- In2LaRu in No. 123: ML-r2SCAN+rVV10 bulk modulus 83 GPa
- Ga2Zn7(0001) surface in No. 162: ML-r2SCAN work function 4.21 eV
- CaSc4Si4Sr in No. 12: ML-r2SCAN formation energy -0.64 eV/atom
- C7Y4 in No. 14, substitutional Al impurity at the C site (AlC): ML-HSE06 (remark: further charges may be stable) transition level above valence band (+1/0) 0.35 eV